Values estimated by a neural network for known or invented materials (not simulated directly).

We ran ML-r2SCAN with HSE06 band edges on Hf at the Ba position in orthorhombic Ba2ScAlO5 (Ima2, #46) (in the growth that favours it most) (remark: further charges may be stable) and found that its formation energy ΔE_f with the Fermi level at the center of the bandgap is -0.11 eV.
When a F interstitial in orthorhombic iron ditelluride (Pnnm, #58) (in the growth that favours it most) is calculated with ML-r2SCAN with HSE06 band edges (remark: further charges may be stable), the formation energy ΔE_f with the Fermi level at the center of the bandgap is 1.78 eV.
We ran ML-r2SCAN with HSE06 band edges on S on Cl's site in RbNi2(BO3)Cl2 (R32) (in the growth that favours it most) (remark: further charges may be stable) and found that its formation energy ΔE_f with the Fermi level at the center of the bandgap is 1.81 eV.
When Mn at the Sn position in rhombohedral zinc metastannate (R3c, #161) (in the growth that favours it most) is calculated with ML-r2SCAN with HSE06 band edges (remark: further charges may be stable), the formation energy ΔE_f with the Fermi level at the center of the bandgap is 0.52 eV.
When a Tl-on-Cs antisite in rhombohedral CsTlO2 (R-3m, #166) (in the growth that favours it most) is calculated with ML-r2SCAN with HSE06 band edges (remark: further charges may be stable), the formation energy ΔE_f with the Fermi level at the center of the bandgap is 0.49 eV.
When La at the Pb position in cubic lead sulphide (Fm-3m, #225) (in the growth that favours it most) is calculated with ML-r2SCAN+rVV10 with HSE06 band edges (remark: further charges may be stable), the formation energy ΔE_f with the Fermi level at the center of the bandgap is -0.22 eV.
When Te at the I position in orthorhombic Cs5I2Se4Br9 (Immm, #71) is calculated with an ML model of the study of a defect (r2SCAN+rVV10, against HSE06's band edges) (remark: further charges may be stable), the defect formation energy E_f (E_F at midgap, most favorable chemical potentials) is 0.70 eV.
We ran an ML model of the study of a defect (r2SCAN, against HSE06's band edges) on a H interstitial in orthorhombic lead zirconium oxide (Pbam, #55) (remark: further charges may be stable) and found that its defect formation energy E_f (E_F at midgap, most favorable chemical potentials) is 0.72 eV.
We ran ML-r2SCAN with HSE06 band edges on F at the O position in orthorhombic BaAl4O7 (Pmn21, #31) (in the growth that favours it most) (remark: further charges may be stable) and found that its formation energy ΔE_f with the Fermi level at the center of the bandgap is -0.75 eV.
When an O self-interstitial in monoclinic LaGe2W4O15 (C2/c, #15) (in the growth that favours it most) is calculated with ML-r2SCAN with HSE06 band edges (remark: further charges may be stable), the formation energy ΔE_f with the Fermi level at the center of the bandgap is 1.66 eV.
We ran ML-r2SCAN with HSE06 band edges on O at the P position in triclinic SeP8 (P-1, #2) (in the growth that favours it most) (remark: further charges may be stable) and found that its formation energy ΔE_f with the Fermi level at the center of the bandgap is 1.74 eV.
We ran ML-r2SCAN+rVV10 with HSE06 band edges on Nb vacancy in Na6NbVSn8 (P-42m) (in the growth that favours it most) (remark: further charges may be stable) and found that its formation energy ΔE_f with the Fermi level at the center of the bandgap is 1.28 eV.
When Br at the O position in orthorhombic strontium lutetium oxide (Pnma, #62) (in the growth that favours it most) is calculated with ML-r2SCAN with HSE06 band edges (remark: further charges may be stable), the formation energy ΔE_f with the Fermi level at the center of the bandgap is 1.44 eV.
We ran an ML model of the study of a defect (r2SCAN, against HSE06's band edges) on a Br interstitial in A-type dysprosium(III) oxide (remark: further charges may be stable) and found that its defect formation energy E_f (E_F at midgap, most favorable chemical potentials) is 5.65 eV.
We ran ML-r2SCAN with HSE06 band edges on B at the O position in double perovskite Ba2ZnMoO6 (in the growth that favours it most) (remark: further charges may be stable) and found that its formation energy ΔE_f with the Fermi level at the center of the bandgap is 1.53 eV.
We ran ML-r2SCAN with HSE06 band edges on Li at the Sr position in monoclinic Sr9Cu2Zn4O14 (C2/m, #12) (in the growth that favours it most) (remark: further charges may be stable) and found that its formation energy ΔE_f with the Fermi level at the center of the bandgap is 0.82 eV.